A fitted model's guesses for real and hypothetical materials

## LiTbSe2 [R-3m], at 300 K
ML-r2SCAN meta-GGA results
lattice thermal conductivity without isotope scattering: 2.25 W m-1 K-1

## tetragonal Be2GeCN4 [P-4m2], temperature: 300
ML-r2SCAN meta-GGA results
κL (avg., isotopically pure, 300 K, r2SCAN-BTE): 95 W m-1 K-1

## cubic TiMn6O8 [Fm-3m], temp. 300 K
ML-r2SCAN meta-GGA results
lattice thermal conductivity without isotope scattering: 5.7 W m-1 K-1

## hexagonal CuBO2 [P63/mmc], temp. 300 K
ML-r2SCAN meta-GGA results
lattice thermal conductivity without isotope scattering: 47 W m-1 K-1

## TiMn2O6 [P42/mnm], at 300 K
ML-r2SCAN meta-GGA results
lattice thermal conductivity without isotope scattering: 21.0 W m-1 K-1

## rhombohedral IrCo3Sb4S4 [R3]
ML-r2SCAN meta-GGA results
κL (avg., isotopically pure, 300 K, r2SCAN-BTE): 11.5 W m-1 K-1

## monoclinic Rb2CuNb2O12P2 [P21/c], temp. 300 K
ML-r2SCAN meta-GGA results
lattice thermal conductivity without isotope scattering: 1.07 W m-1 K-1

## monoclinic In2I5 [C2/m], temp. 300 K
ML-r2SCAN+rVV10 results
lattice thermal conductivity without isotope scattering: 0.37 W m-1 K-1

## orthorhombic HgCs2S2 [Cmmm]
ML-r2SCAN+rVV10 results
κL (avg., isotopically pure, 300 K, r2SCAN-BTE): 0.91 W m-1 K-1

## monoclinic Nb2Se3O12 [C2/c], temp. 300 K
ML-r2SCAN+U results
lattice thermal conductivity without isotope scattering: 1.32 W m-1 K-1

## rhombohedral ZnMgSSe [R3m]
ML-r2SCAN+rVV10 results
κL (avg., isotopically pure, 300 K, r2SCAN-BTE): 18.3 W m-1 K-1

## rhombohedral InKO2 [R-3m], temp. 300 K
ML-r2SCAN meta-GGA results
lattice thermal conductivity without isotope scattering: 9.7 W m-1 K-1

## trigonal RbSbTeO6 [P312], temp. 300 K
ML-r2SCAN meta-GGA results
lattice thermal conductivity without isotope scattering: 6.2 W m-1 K-1

## tetragonal Hf2Ba3O5S2 [I4/mmm], temp. 300 K
ML-r2SCAN meta-GGA results
lattice thermal conductivity without isotope scattering: 4.8 W m-1 K-1

## monoclinic K4Ga3As12P4Rh [P21]
ML-r2SCAN meta-GGA results
κL (avg., isotopically pure, 300 K, r2SCAN-BTE): 1.16 W m-1 K-1

## orthorhombic ordered Mg0.25Zn0.75S [Pmn21], temp. 300 K
ML-r2SCAN+rVV10 results
lattice thermal conductivity without isotope scattering: 17.4 W m-1 K-1

## rhombohedral Re4TlRb2CsTe10 [R3], temperature: 300
ML-r2SCAN+rVV10 results
κL (avg., isotopically pure, 300 K, r2SCAN-BTE): 0.240 W m-1 K-1

## monoclinic VYNi2O6 [P21/c]
ML-r2SCAN meta-GGA results
κL (avg., isotopically pure, 300 K, r2SCAN-BTE): 3.6 W m-1 K-1

## monoclinic TiNaF5 [C2/c], temp. 300 K
ML-r2SCAN meta-GGA results
lattice thermal conductivity without isotope scattering: 1.33 W m-1 K-1

## orthorhombic YbBr2 [Pbca], temp. 300 K
ML-r2SCAN+rVV10 results
lattice thermal conductivity without isotope scattering: 0.89 W m-1 K-1

## rhombohedral Ti2ZnHgO6 [R3]
ML-r2SCAN meta-GGA results
κL (avg., isotopically pure, 300 K, r2SCAN-BTE): 3.06 W m-1 K-1

## cubic MgTm2Te4 [Fd-3m], temperature: 300
ML-r2SCAN meta-GGA results
κL (avg., isotopically pure, 300 K, r2SCAN-BTE): 3.5 W m-1 K-1

## orthorhombic ScLa2H3O3 [Imm2], temperature: 300
ML-r2SCAN meta-GGA results
κL (avg., isotopically pure, 300 K, r2SCAN-BTE): 8.2 W m-1 K-1

## monoclinic Cu2BiSbS4 [P21/c], temp. 300 K
ML-r2SCAN+rVV10 results
lattice thermal conductivity without isotope scattering: 1.66 W m-1 K-1

## orthorhombic CuY2FrS4 [Cmcm], temperature: 300
ML-r2SCAN+rVV10 results
κL (avg., isotopically pure, 300 K, r2SCAN-BTE): 3.12 W m-1 K-1

## tetragonal MnCu2SiS4 [I-42m], temp. 300 K
ML-r2SCAN meta-GGA results
lattice thermal conductivity without isotope scattering: 5.7 W m-1 K-1

## rhombohedral Y2Te2Se [R-3m], temp. 300 K
ML-r2SCAN meta-GGA results
lattice thermal conductivity without isotope scattering: 3.9 W m-1 K-1

## MgSc6Si2S14 [Cmmm]
ML-r2SCAN+rVV10 results
κL (avg., isotopically pure, 300 K, r2SCAN-BTE): 4.1 W m-1 K-1

## triclinic SnZrCaF10 [P-1], temp. 300 K
ML-r2SCAN meta-GGA results
lattice thermal conductivity without isotope scattering: 1.03 W m-1 K-1

## monoclinic Hg4Ta3Ba2N9 [C2/c]
ML-r2SCAN meta-GGA results
κL (avg., isotopically pure, 300 K, r2SCAN-BTE): 1.52 W m-1 K-1

## Sc4Al2Si3O15 [Pmmn], at 300 K
ML-r2SCAN meta-GGA results
lattice thermal conductivity without isotope scattering: 9.3 W m-1 K-1

## tetragonal CaThP2O8 [I-4m2], temp. 300 K
ML-r2SCAN meta-GGA results
lattice thermal conductivity without isotope scattering: 7.2 W m-1 K-1